These calculated values have been blurred a little, so none is exact.

The change in the band discontinuities (GaAs minus germanium) obtained with approximate DFT-r2SCAN for silicon occupying the germanium site at the interface of GaAs grown on (110)-oriented germanium (1.46×10¹⁴ per cm²) is 0.0 eV.
We consider Hf3Ta in contact with amorphous HfO2 (remark: a learned potential made the glass; doubtful), for which the approximate r2SCAN with HSE06 band edges Schottky barrier height for holes is 4.1 eV.
Evaluating the migration energy for two-dimensional diffusion in the (0 0 1) plane for Al interstitial migration in hexagonal La2O3 (No. 164, charge state +1) (remark: The lowest form's or the saddle's largest moves, in the smaller cell and then in HSE06, add up to over 0.8 Å, so HSE06's value is less sure) with approximate DFT-r2SCAN gives about 1.04 eV.
Approximate HSE06 (Ansatz, unrelaxed, k points: 2) predicts the energy change on segregation from the bulk for B_Si at the a-Ti0.50Si0.50/Si contact (plane 3, site 2, 4 Si neighbours, sample 16) to be -0.8 eV.
The pair binding energy (> 0 is attractive) for (Zn_In-v_P)^{••} from Zn_In′ + v_P^{•••} that approximate DFT-r2SCAN assigns to v_P-Zn_In in zinc-blende InP is about 1.2 eV.
For 1L GaS contacted by Ir (100) (remark: the sheet didn't stay whole), we find the approximate r2SCAN+rVV10 rigid work of separation to be about 1.99 J m⁻².
Approximate LDA (Quantum ESPRESSO, on a learned potential's structure, mesh ang: 48) | the Cu Σ3(112) GB with interstitial C at site 1 | ΔE_seg per defect | -0.4 eV
For diffusion of the Ni_Zn-v_Zn complex in zinc-blende ZnTe (No. 216, charge state -2, unpaired electrons: 2), the approximate DFT-r2SCAN highest saddle-point energy for solute jumps is 1.16 eV.
For reference, the approximate DFT-HSE06 E_seg (relative to bulk AlAs) for the Be-on-Al or Be-on-Ga substitutional defect at the interface of AlAs on (001) GaAs (1.56×10¹⁴ per cm²) is -0.31 eV.
If you need the ΔE (interstitial in Si bulk minus main interface site) for Cl as an interstitial at the interface of Ge on Si(001) (1.69×10¹⁴ per cm²) (remark: another sort of site lies lower), approximate DFT-HSE06 gives 0.00 eV.
Density functional theory with approximate DFT-r2SCAN puts the energy barrier for three-dimensional migration for Ti migration by the interstitial mechanism in Sc2O3 (Ia-3, bixbyite, charge +4) (remark: r2SCAN's barrier changed by -0.44 eV from the smaller supercell to the larger, so it may not be converged in the cell's size; In r2SCAN a form with the displaced host atom further from the guest, or the host further rearranged, lies up to 0.1 eV below the lowest compact form) at 1.50 eV.
As for the InAs/CdSe interface, coherently strained to (110)-oriented InAs (remark: this method failed a lab check: barrier for electrons), the band offset CBM(CdSe) − CBM(InAs) with approximate HSE06 + SOC comes out at 0.24 eV.
The approximate DFT-r2SCAN prediction for the energy barrier for three-dimensional migration of Pd interstitial migration in fluorite-type CaF2 (No. 225, charge state +2, unpaired electrons: 2) (remark: r2SCAN's barrier changed by -0.37 eV from the smaller supercell to the larger, so it may not be converged in the cell's size) is 2.57 eV.
Approximate DFT-HSE06 pair binding energy (> 0 is attractive) for Fermi level at the host's own trapped hole's level for Y_Ti-Y_Ti in anatase TiO2 (remark: the host may rearrange around Y_Ti–Y_Ti(+2); the host may rearrange around Y_Ti(+1)): -0.02 eV.
When diffusion of the Al_Ta-v_Ta complex in rock-salt TaC (No. 225) (remark: The lowest form has the vacancy as far from the guest as the definition allows, so they may repel, and be kept together only by the definition) is treated with approximate DFT-r2SCAN, the highest saddle-point energy for solute jumps is 2.2 eV.
Result for crystalline Re in contact with amorphous Al2O3, with 7 interfacial O atoms per nm² (remark: a learned potential made the glass; doubtful), approximate r2SCAN with HSE06 band edges level, Schottky barrier height for holes: about 3.10 eV.
Entry for monolayer HfSe2 on Os(0001): approximate r2SCAN+rVV10 rigid work of separation = 0.84 J m⁻².
Within the approximate dielectric-dependent hybrid + SOC approximation, the band offset VBM(SrSn0.5Ti0.5O3) − VBM(AgTaO3) for SrSn0.5Ti0.5O3/AgTaO3 on PrScO3(001) takes the value about -0.83 eV.
